# Approximate values from a learned model for known or invented materials (not simulated directly)

Within ML-HSE06 + SOC, InP/Hg0.1875Cd0.8125Se on InP(001) (remark: this method failed a lab check) is found to have a CBM of Hg0.1875Cd0.8125Se relative to InP of -0.5 eV.
the junction between Al0.0625Ga0.9375As0.4375P0.5625 and Zn0.375Mg0.625Se0.875Te0.125, coherently strained to (110)-oriented Ge was studied in ML-HSE06 + SOC (remark: this method failed a lab check), where its CBM of Zn0.375Mg0.625Se0.875Te0.125 relative to Al0.0625Ga0.9375As0.4375P0.5625 equals 0.1 eV.
Within ML-HSE06 + SOC, the junction between In0.625Al0.375As0.9375Sb0.0625 and Al0.75Ga0.25Sb, coherently strained to (001)-oriented AlSb (remark: this method failed a lab check) is found to have a CBM of Al0.75Ga0.25Sb relative to In0.625Al0.375As0.9375Sb0.0625 of 1.0 eV.
Within ML-HSE06 + SOC, the junction between GaAs0.5P0.5 and GaP, coherently strained to (001)-oriented ZnSe (remark: this method failed a lab check) is found to have a CBM of GaP relative to GaAs0.5P0.5 of -0.2 eV.